# A fitted model's guesses for known or invented materials (not simulated directly)

Task: estimate the ML-DFT-r2SCAN result for amorphous La84B8Cu8 oxynitride with 53% N (remark: a learned potential made the glass).
Answer: static k value 28

Q: What does ML-DFT-r2SCAN give for Te0.52Bi0.48O1.76 glass (remark: a learned potential made the glass)?
A: The static k value is 26.

Q: What does ML-DFT-r2SCAN give for a-B0.74Pb0.19P0.07O1.48 (remark: a learned potential made the glass)?
A: The static k value is 7.3.

Q: What does ML-DFT-r2SCAN give for In0.17As0.06Te0.77 glass (remark: a learned potential made the glass)?
A: The static k value is 32.

Task: estimate the ML-DFT-r2SCAN result for Hf0.64Sr0.3Ti0.06O1.7 glass (remark: a learned potential made the glass).
Answer: static k value 17

Q: What does ML-DFT-r2SCAN give for In0.73Ga0.14Zn0.13O1.44 glass (remark: a learned potential made the glass)?
A: The static k value is 15.

Q: What does ML-DFT-r2SCAN give for amorphous Si80Hf20 oxynitride with 30% N (remark: a learned potential made the glass)?
A: The static k value is 7.3.

Q: What does ML-DFT-r2SCAN give for amorphous Al48Si33Hf19 oxide (remark: a learned potential made the glass)?
A: The static k value is 8.